compound, symmetry, method, result
miassite (Rh17S15), -, "ML-r2SCAN, quasi-harmonic to first order", mean linear thermal expansion at 300 K by r2SCAN 7.9 10⁻⁶/K
orthorhombic O2 Pt1, "Pbca, #61", "ML-r2SCAN, quasi-harmonic to first order", mean linear thermal expansion at 300 K by r2SCAN 4.2 10⁻⁶/K
rhombohedral O8 Ra3 V2, "R-3m, #166", ML-r²SCAN, mean linear thermal expansion at 300 K 14.8 ppm/K
Ba2HfO4, Pbca, "ML-r2SCAN, quasi-harmonic to first order", mean linear thermal expansion at 300 K by r2SCAN 8.8 10⁻⁶/K